# Predictions of a model fitted to DFT for real and hypothetical materials

## MgMn2Te4Zn (space group P21)
ML-DD-r2SCANH with spin-orbit coupling results
estimated band-gap energy: 2.9 eV

## B2MgO6Pb (space group P-3m1), Mg–Pb antisite pair, charge: 0
ML-r2SCAN meta-GGA results
site-exchange energy for two neighboring atoms: 1.3 eV

## In4MgNi (space group I4/mcm)
ML-r2SCAN+rVV10 results
incompressibility: 66 GPa

## Al(110)/monolayer WSSe (Se side down) junction
ML-r2SCAN+rVV10 with HSE06 band edges results
remark: this method failed a lab check
E_c − E_F at the interface: 0.7 eV

## Br5Ca2Cs3I2 (space group I4/mmm)
ML-r2SCAN+U+rVV10 results
m_e*: 0.4 mₑ

## a-Hf17.2Ge8.8Ti5.7La2O66.3
ML-r2SCAN with HSE06's shift results
remark: a learned potential made the glass; this method failed a lab check
estimated band gap energy by the Tauc method: 4.5 eV

## Ca7PdIn2 (space group P-43m)
ML-r2SCAN meta-GGA results
estimated band-gap energy: 0.0 eV

## monolayer SnSe2 on AuIn2(111)
ML-r2SCAN+rVV10 results
rigid work of separation: 0.8 J m-2

## SrGd2O4(001) on tetragonal BaTiO3(110), fit 2
ML-r2SCAN+rVV10 with HSE06 band edges results
remark: 4f levels left out
band offset VBM(SrGd2O4) − VBM(BaTiO3): 0.3 eV

## Ac(100) on top of AgMoO2(1-102) (R-3m)
ML-r2SCAN+rVV10 with HSE06 band edges results
remark: this method failed a lab check
E_c − E_F at the interface: 0.8 eV

## AsISe2Zn4 (space group I-42m)
ML-r2SCAN meta-GGA results
incompressibility: 53 GPa

## Sc(10-10)/monolayer phosphorene junction
ML-r2SCAN+rVV10 with HSE06 band edges results
remark: this method failed a lab check
E_c − E_F at the interface: 1.0 eV

## 9R Cu, dilute limit of Pt doping
ML-r2SCAN+rVV10 results
solution energy E_sol (elemental solute reference): -0.5 eV

## Fm-3m VH2(111) on Cmc21 Bi2SiO5(100)
ML-r2SCAN+rVV10 with HSE06 band edges results
remark: this method failed a lab check
E_c − E_F at the interface: 0.9 eV

## TiIr3 on top of CdSe(0001)
ML-r2SCAN with HSE06 band edges results
remark: this method failed a lab check
E_c − E_F at the interface: -0.3 eV

## La3Ni2Zn (space group P4/mmm)
ML-r2SCAN meta-GGA results
estimated band-gap energy: 0.0 eV

## C6H14Mo2N2O8S4Zn (space group P21)
ML-r2SCAN+rVV10 results
m_e*: 20 mₑ

## film of W(110) on Ga2O3(01−12) (corundum structure)
ML-r2SCAN+rVV10 with HSE06 band edges results
E_c − E_F at the interface: 0.9 eV

## GeHfLa (space group P-4)
ML-r2SCAN meta-GGA results
incompressibility: 74 GPa

## AgCl4Li(110) surface (space group C2/c)
ML-r2SCAN+rVV10 results
E_surf: 0.2 J m-2

## Al4GeSe7 (space group Pc), Se-on-Al antisite defect (SeAl), at the defect's most favorable μ limit
ML-r2SCAN+rVV10 with HSE06 band edges results
remark: further charges may be stable
ΔH_f (E_F = E_VBM + E_g/2): 1.9 eV

## NbTiNi (space group Amm2)
ML-r2SCAN meta-GGA results
estimated band-gap energy: 0.0 eV

## amorphous Y54Ta46 oxide
ML-r2SCAN with HSE06's shift results
remark: a learned potential made the glass; this method failed a lab check
estimated band gap energy by the Tauc method: 5.0 eV

## full-Heusler AlMn2Ti, Al–Ti antisite pair, charge: 0
ML-r2SCAN meta-GGA results
site-exchange energy for two neighboring atoms: 0.2 eV